ML-r²SCAN+rVV10 predicts that NaTmSe2 (R-3m) has a mean electron effective mass of 0.47 m_e. ML-r²SCAN gives the (112) surface of AlAsO4 (I-4) an ionization energy of 8.59 eV. ML-HSE06 predicts that Ca₄Zn₃Cr₃Pd₁₄ (P-31c, no. 163) has a predicted band gap of 0.00 eV. an ML model of a learned potential gives amorphous Si84La16 oxynitride with 20% N a density of 3.15 g/cm³. ML-r²SCAN with HSE06 band edges gives a N substitutional on O (N_O) in Ca₂SiO₄ (Fddd, no. 70) (remark: further charges may be stable) a transition level above valence band (0/-1) of 2.83 eV. ML-r²SCAN predicts that Na₁₀Ge₆As₂PdO₁₇ (C2/m, no. 12) has a mean electron effective mass of 1.66 m_e. ML-r²SCAN on a learned potential's paths gives V_Cr migration in HfCrP (Pnma, no. 62) (path: the easiest) a migration barrier of 2.03 eV. ML-r²SCAN+rVV10 predicts that P6₃/m Nb₃Te₄(10-10)/I-42d ZnSiAs₂(101) (remark: this method failed a lab check) has a work of separation of 0.99 J/m². ML-r²SCAN+rVV10 gives a SbF₅(11-22) slab (P6₃/mmc, no. 194) a surface energy of 0.13 J/m2. ML-r²SCAN predicts that Rb₃Ba₄Sr₂Mn₆H₃₃ (Cmcm, no. 63) has a formation energy of -0.35 eV/atom. ML-HSE06 gives Sc₂Ga₄O₉ (C2/m, no. 12) an electronic permittivity of 3.61. an ML model of the study of a defect (r²SCAN+rVV10, against HSE06's band edges) predicts that a Li substitutional on Ni (Li_Ni) in NiO₂ (P-3m1, no. 164) (remark: further charges may be stable) has a defect's formation energy in mid-gap, under the growth that favours it of 3.24 eV. ML-RPBE gives a CsKSiO₃(11-20) slab (P312, no. 149) an adsorption energy of H by RPBE of 0.60 eV. ML-r²SCAN gives Al2Ge2Te7 (C2/c) a static dielectric constant of 12.6. ML-r²SCAN+rVV10 gives the ThH2-type Pt₂Si(101)–Ta(110) interface (remark: this method failed a lab check) a work of separation of 4.08 J/m². ML-RPBE gives the (001) surface of Y6Fe2Pd (Immm) an adsorption energy of OH by RPBE of -2.39 eV.